crystal; space group; case; method; work function φ [eV]
Ga2NiTa; No. 129; (100)-oriented surface; ML-DFT-r2SCAN; 4.45
LaN2Ta; No. 62; (102)-oriented surface; ML-DFT-r2SCAN; 2.34
La4AgAl12; Im-3m; (111) surface; ML-DFT-r2SCAN; 3.71
FeRbSe3V; No. 11; (012)-oriented surface; ML-r2SCAN+rVV10; 4.00